interface between Sb(0001) and lithium niobate-type LiTaO$_{3}$(10−10) by ML-r2SCAN+rVV10 with HSE06 band edges => n-type SBH 1.78 eV
Zr(0001) on C(110) (diamond structure) by ML-r2SCAN+rVV10 with HSE06 band edges => n-type SBH 4.17 eV
interface between Na(110) and X1 oxyorthosilicate-type La$_{2}$SiO$_{5}$(−101) by ML-r2SCAN+rVV10 with HSE06 band edges => n-type SBH 1.47 eV
interface between Al(001) and Ti-terminated tetragonal perovskite-type PbTiO$_{3}$(100) by ML-r2SCAN+rVV10 with HSE06 band edges => n-type SBH 0.39 eV